Estimates, from a fitted model

Columns: ML-estimated incompressibility [gigapascals]; ML-estimated enthalpy of formation [eV/atom]; ML-estimated thermal conductivity [W/(m K)]
Sm₂BaGa₂O₇: 140, -3.11, 2.61
AlCl₂: 10, -1.55, 2.55
Al₈Cr₂N₇: 170, -1.26, 13.5
Rb₀.₆Na₁.₄CaC₂O₆: 50, -2.22, 1.56
Gd₆Fe₂₃: 110, -0.07, 13.0
Pr₃Cr₂B₉PbO₂₂: 120, -2.84, 2.33
Co₀.₂Ni₀.₈Si₂: 160, -0.32, 51
NdMo₂O₉: 55, -2.34, 1.74